Values estimated by a neural network for real and hypothetical materials.

crystal, space group, system, method, remark, transition level above valence band (+1/0) [eV]
Ba2Sn3O8, C2/m, La on Ba's site, ML-DFT-HSE06, further charges may be stable, 3.88